Predictions of a model fitted to DFT for possibly hypothetical materials:

## In(101) on LiCl(001)
ML-r²SCAN+rVV10 with HSE06 band edges results
barrier height ΦBn: 3.6 eV

## Pt(001) on PbF2(110)
ML-r²SCAN+rVV10 with HSE06 band edges results
barrier height ΦBn: 3.2 eV

## Cu(001) on Si3N4(0001) (α-silicon nitride structure)
ML-r²SCAN+rVV10 with HSE06 band edges results
barrier height ΦBn: 3.9 eV

## Cd(0001) on NaCl(001)
ML-r²SCAN+rVV10 with HSE06 band edges results
barrier height ΦBn: 2.8 eV

## Ru(0001) on NaTaO3(120)
ML-r²SCAN+rVV10 with HSE06 band edges results
barrier height ΦBn: 0.5 eV

## V(110) on CaO(001) (rock salt structure)
ML-r²SCAN+rVV10 with HSE06 band edges results
barrier height ΦBn: 1.3 eV

## Au(001) on AlF3(10−10) (rhombohedral trifluoride structure)
ML-r²SCAN+rVV10 with HSE06 band edges results
barrier height ΦBn: 2.8 eV

## Pb(001) on Y2O3(110)
ML-r²SCAN+rVV10 with HSE06 band edges results
barrier height ΦBn: 2.4 eV